Machine-learning estimates, not calculations

Formula  Symmetry  Case  Theory  Result
bulk hexagonal BN  -  Co_int, q = +3  ML-HSE06  migration enthalpy 0.67 eV
ZrO2  -  diffusing Ag interstitials in charge state +1, tetragonal  ML-estimated HSE06  migration barrier 1.07 eV
Ge  Fd-3m  interstitially diffusing Si [+2], diamond-cubic  ML-estimated r2SCAN  migration energy 1.04 eV
WS2  P63/mmc  Se on interstitial sites [+2], bulk 2H  ML-predicted r2SCAN  activation energy for migration 1.05 eV
Y3Al5O12  -  Cr_i, q = +3, garnet  surrogate HSE06  migration enthalpy 1.2 eV
LiTaO3  R3c  mobile interstitial In, q = +3, rhombohedral  surrogate r2SCAN  rate-limiting migration barrier 2.37 eV
HfO2  -  I_O-V_O pair in the +3 charge state, polar orthorhombic  surrogate r2SCAN  migration barrier 2.14 eV
ZnS  F-43m  Si migration by the interstitial mechanism, zinc-blende, charge +2  ML-predicted r2SCAN  hopping barrier for long-range diffusion 0.9 eV
fluorite CaF2  -  interstitial Be in the +2 charge state  estimated HSE06  migration barrier 0.96 eV
YF3  Pnma  Cr atom at an interstitial site with charge +2, orthorhombic  ML-estimated r2SCAN  kinetic barrier to long-range diffusion 1.55 eV
InP  F-43m  vanadium migration by the interstitial mechanism, zinc-blende, charge +1  ML-HSE06 hybrid DFT  migration barrier 1.04 eV
anatase TiO2  -  interstitial Re atom [+5]  ML-estimated r2SCAN  rate-limiting migration barrier 2.08 eV
diamond  -  interstitial Sb atoms in the +3 charge state  surrogate r2SCAN  diffusion barrier 6 eV
Al2O3  R-3c  nickel migration by the interstitial mechanism, corundum, charge +1  ML-estimated r2SCAN  rate-limiting migration barrier 2.05 eV
La2O3  P-3m1  interstitial Au atoms with charge +3, hexagonal  ML-estimated r2SCAN  migration energy 1.44 eV
SiC  F-43m  As_Si bound to a nearest-neighbour Si vacancy [+3], 3C  surrogate r2SCAN  diffusion barrier 6.6 eV
Sc2O3  Ia-3  Co on interstitial sites with charge +1, bixbyite  ML-estimated r2SCAN  long-range migration barrier 1.36 eV
zinc-blende BAs  -  Cr interstitial with charge 0  ML-predicted r2SCAN  migration barrier 2.26 eV
MgO  Fm-3m  migration of interstitial Bi, rock-salt, charge +1  estimated r2SCAN  migration energy 1.07 eV
GaP  -  Na substituting Ga and migrating via a Ga vacancy in the -5 charge state, zinc-blende  ML-predicted r2SCAN  migration enthalpy 2.15 eV
ZnSe  -  P on interstitial sites in charge state +1, zinc-blende  surrogate HSE06  energy barrier for diffusion (excluding formation) 0.79 eV
wurtzite AlN  -  As on Al moving with a neighbouring V_Al, q = -1  surrogate HSE06  migration barrier 2.93 eV
ZnO  -  Br on O moving with a neighbouring V_O in the +1 charge state, wurtzite  estimated r2SCAN  activation energy for migration 2.56 eV
bixbyite In2O3  -  N_O–V_O pair, q = -1  estimated r2SCAN  energy barrier for diffusion (excluding formation) 2.6 eV
GaAs  F-43m  interstitial C diffusion, zinc-blende, charge -2  ML-r2SCAN  long-range migration barrier 0.97 eV
HfSiO4  -  Te_O-V_O pair in charge state +2, zircon-type  ML-HSE06  migration barrier 3.43 eV
SrTiO3  I4/mcm  interstitial Ta diffusion, tetragonal, charge +2  ML-predicted r2SCAN  migration barrier 2.32 eV
Si  -  interstitial Al in the -1 charge state, diamond-cubic  surrogate r2SCAN  diffusion barrier 0.86 eV
NiSi2  Fm-3m  Sn_Si with a neighbouring V_Si, fluorite-type  surrogate r2SCAN  migration barrier 1.79 eV
zinc-blende CdTe  -  Ti atom at an interstitial site [+4]  ML-predicted r2SCAN  migration barrier 1.34 eV
GeO2  P42/mnm  interstitial Br carrying total charge -1, rutile  ML-r2SCAN  migration barrier 0.44 eV
β-Ga2O3  -  Na_Ga–V_Ga pair with charge -5  ML-predicted r2SCAN  migration energy 1.97 eV